# ML estimates for materials that may not exist

## rhombohedral Ga2O3 (0001) grown on tetragonal BiOBr (001)
ML-r2SCAN+rVV10 with HSE06 band edges results
band offset VBM(Ga2O3) − VBM(BiOBr): 0.96 eV

## trigonal SiO2 (10-10) grown on monoclinic BiVO4 (110)
ML-r2SCAN+rVV10 with HSE06 band edges results
band offset VBM(SiO2) − VBM(BiVO4): -1.54 eV

## TiSi2-type RuAl2 (001) grown on monoclinic As2Se3 (010), fit 2
ML-r2SCAN+rVV10 with HSE06 band edges results
band offset VBM(RuAl2) − VBM(As2Se3): 1.18 eV

## scheelite-type ZrGeO4 (001) grown on CaFe2O4-type SrY2O4 (100)
ML-r2SCAN+rVV10 with HSE06 band edges results
band offset VBM(ZrGeO4) − VBM(SrY2O4): -1.85 eV

## cubic ScF3 (110) grown on orthorhombic MgB7 (010)
ML-r2SCAN+rVV10 with HSE06 band edges results
band offset VBM(ScF3) − VBM(MgB7): -6.03 eV

## tetragonal BaO2 (001) grown on cubic CdTe (100)
ML-r2SCAN+rVV10 with HSE06 band edges results
band offset VBM(BaO2) − VBM(CdTe): -1.17 eV

## Cmcm CaPtO3(110) on Pmc21 AlInN2(100) [wurtzite (11-20)]
ML-r2SCAN+rVV10 with HSE06 band edges results
band offset VBM(CaPtO3) − VBM(AlInN2): -0.04 eV

## P-1 HfZrO4(101) [baddeleyite (-101)] on Pnma CaZrO3(001)
ML-r2SCAN+rVV10 with HSE06 band edges results
band offset VBM(HfZrO4) − VBM(CaZrO3): 0.27 eV

## tetragonal Ba3In2O6 (001) grown on orthorhombic RuAs2 (101)
ML-r2SCAN+rVV10 with HSE06 band edges results
band offset VBM(Ba3In2O6) − VBM(RuAs2): -1.84 eV

## monoclinic La2Si2O7 (011) grown on cubic TiNiSn (110)
ML-r2SCAN+rVV10 with HSE06 band edges results
band offset VBM(La2Si2O7) − VBM(TiNiSn): -3.56 eV

## hexagonal ZnS (0001)A [4H polytype] grown on zinc-blende ZnTe (110)
ML-r2SCAN+rVV10 with HSE06 band edges results
band offset VBM(ZnS) − VBM(ZnTe): -1.33 eV

## X1-La2SiO5 (100) grown on cubic Si (100), fit 2
ML-r2SCAN+rVV10 with HSE06 band edges results
band offset VBM(La2SiO5) − VBM(Si): -3.47 eV

## rock-salt LiF (100) grown on chalcopyrite ZnSnSb2 (100)
ML-r2SCAN+rVV10 with HSE06 band edges results
band offset VBM(LiF) − VBM(ZnSnSb2): -5.05 eV

## hexagonal AlN (11-20) grown on monoclinic ScAl3N4 (010) [wurtzite (11-20)]
ML-r2SCAN+rVV10 with HSE06 band edges results
band offset VBM(AlN) − VBM(ScAl3N4): -0.05 eV

## tetragonal Si3Ge (112) [diamond structure (110)] grown on rhombohedral CdCl2 (0001)
ML-r2SCAN+rVV10 with HSE06 band edges results
band offset VBM(Si3Ge) − VBM(CdCl2): 3.56 eV

## mullite-type Bi2Al4O9 (100) grown on perovskite YScO3 (100), fit 3
ML-r2SCAN+rVV10 with HSE06 band edges results
band offset VBM(Bi2Al4O9) − VBM(YScO3): 0.52 eV

## trigonal PtS2 (0001) grown on monoclinic V2O5 (001)
ML-r2SCAN+rVV10 with HSE06 band edges results
band offset VBM(PtS2) − VBM(V2O5): 2.27 eV

## Fm-3m LiI(110) on Cmc21 HfGeTe4(010)
ML-r2SCAN+rVV10 with HSE06 band edges results
band offset VBM(LiI) − VBM(HfGeTe4): -1.50 eV

## rhombohedral RbHoO2 (10-14) grown on rhombohedral InSe (0001)
ML-r2SCAN+rVV10 with HSE06 band edges results
remark: 4f levels left out
band offset VBM(RbHoO2) − VBM(InSe): 0.39 eV

## cubic CaF2 (110) grown on tetragonal Cu2S (102)
ML-r2SCAN+rVV10 with HSE06 band edges results
band offset VBM(CaF2) − VBM(Cu2S): -4.46 eV

## tetragonal SnO2 (100) grown on tetragonal Cu2HgSiTe4 (001)
ML-r2SCAN+rVV10 with HSE06 band edges results
band offset VBM(SnO2) − VBM(Cu2HgSiTe4): -3.16 eV

## trigonal CaMg2Sb2 (10-11) grown on cubic Bi4Si3O12 (110)
ML-r2SCAN+rVV10 with HSE06 band edges results
band offset VBM(CaMg2Sb2) − VBM(Bi4Si3O12): 3.21 eV

## monoclinic ZnWO4 (010) grown on tetragonal WO3 (001)
ML-r2SCAN+rVV10 with HSE06 band edges results
band offset VBM(ZnWO4) − VBM(WO3): 0.49 eV

## Fm-3m KF(100) on Fm-3m TmN(100)
ML-r2SCAN+rVV10 with HSE06 band edges results
remark: 4f levels left out
band offset VBM(KF) − VBM(TmN): -6.05 eV